A fitted model's guesses for real and hypothetical materials (not calculations).

crystal  space group  case  method  remark  result
BaTi4O9  Pmmn  H_{i}, at the chemical potential limit most favorable to the defect  ML-r2SCAN with HSE06 band edges  further charges may be stable  defect formation energy at mid-gap -0.1 eV
Li4ON2  P4/mmm  O_{i}, at the chemical potential limit most favorable to the defect  ML-r2SCAN with HSE06 band edges  further charges may be stable  defect formation energy at mid-gap 2.0 eV
BaPbTi2O6  I4mm  C on O's site  an ML model of the study of a defect (r2SCAN, against HSE06's band edges)  further charges may be stable  defect formation enthalpy at mid-gap EF under the growth conditions most favourable to the defect 4.4 eV
YVO4  I41/amd  Cr on V's site, in the growth that favours it most  ML-r2SCAN with HSE06 band edges  further charges may be stable  defect formation energy at mid-gap -0.4 eV
ordered Hg0.25Cd0.75S  P-43m  In_{Cd}  an ML model of the study of a defect (r2SCAN+rVV10, against HSE06's band edges)  further charges may be stable  defect formation enthalpy at mid-gap EF under the growth conditions most favourable to the defect -0.4 eV
calciotantite (CaTa4O11)  -  Cu_{i}  an ML model of the study of a defect (r2SCAN, against HSE06's band edges)  further charges may be stable  defect formation enthalpy at mid-gap EF under the growth conditions most favourable to the defect 0.6 eV
UTl4As4W2Se9  P21  Cu_{U}  an ML model of the study of a defect (r2SCAN, against HSE06's band edges)  further charges may be stable  defect formation enthalpy at mid-gap EF under the growth conditions most favourable to the defect 1.3 eV
TbRuO4  P21/c  Zn_{i}  an ML model of the study of a defect (r2SCAN, against HSE06's band edges)  further charges may be stable  defect formation enthalpy at mid-gap EF under the growth conditions most favourable to the defect 1.1 eV
ordered Mg5SiAg2Po2Se5.5S0.5  P-1  V_{Se}, at the chemical potential limit most favorable to the defect  ML-r2SCAN with HSE06 band edges  further charges may be stable  defect formation energy at mid-gap 2.2 eV
Cu2MgCSe4  Pmn21  Li_{Mg}, at the chemical potential limit most favorable to the defect  ML-r2SCAN with HSE06 band edges  further charges may be stable  defect formation energy at mid-gap -0.5 eV
MgZnBe2Se4  I-4  Se vacancy  an ML model of the study of a defect (r2SCAN+rVV10, against HSE06's band edges)  further charges may be stable  defect formation enthalpy at mid-gap EF under the growth conditions most favourable to the defect 2.5 eV
CuGaSeS  I212121  interstitial Cl, in the growth that favours it most  ML-r2SCAN with HSE06 band edges  further charges may be stable  defect formation energy at mid-gap 3.1 eV